| Compound | Space group | System | Theory | Surface energy [J/m^2] |
|---|---|---|---|---|
| tetragonal B1 Co1 Er1 (001) surface | P4/nmm | - | ML-DFT (r2SCAN) | 0.86 |
| hexagonal Ge1 Sc2 Se1 (10-12) surface | P6_3/mmc | - | ML-DFT (r2SCAN) | 1.08 |
| Nd3AlO6 | Cmc21 | (021) surface | ML-DFT (r2SCAN) | 1.17 |
| hexagonal Ge1 Hf1 Sn1 (10-10) surface | P-62m | - | ML-DFT (r2SCAN) | 0.87 |
| cubic H1 Rh6 Zr2 (100) surface | Fm-3m | - | ML-DFT (r2SCAN) | 2.44 |
| AuRu2Si2 | P21/m | (110) surface | ML-DFT (r2SCAN) | 1.60 |
| tetragonal Ca1 O2 (100) surface | I-4m2 | - | ML-DFT (r2SCAN) | 0.59 |
| rhombohedral Ni1 O1 (12-32) surface | R3m | - | ML-DFT (r2SCAN) | 1.52 |
| trigonal Fr1 Lu6 N9 Sn2 (2-1-12) surface | P-31m | - | ML-r2SCAN+rVV10 | 1.25 |
| Lu2Pd8Pt3Au3 | Amm2 | (111) surface | ML-r2SCAN+rVV10 | 1.88 |
| monoclinic As2 O1 Te2 (110) surface | C2/m | - | ML-r2SCAN+rVV10 | 0.26 |
| tetragonal N1 Ti2 (100) surface | P4_2/mnm | - | ML-DFT-PBEsol | 2.80 |